{"formula": "As (0001)/1L Sb2Te3", "xc": "ML-r²SCAN+rVV10", "unrelaxed work of separation [J/m²]": 0.3}
{"formula": "In (001)/1L ZrNCl", "xc": "ML-r²SCAN+rVV10", "unrelaxed work of separation [J/m²]": 0.3}
{"formula": "Ti2CCl2/1L MoSe2", "xc": "ML-r²SCAN+rVV10", "unrelaxed work of separation [J/m²]": 0.3}
{"formula": "monolayer h-BN on Ta2Se", "xc": "ML-r²SCAN+rVV10", "unrelaxed work of separation [J/m²]": 0.3}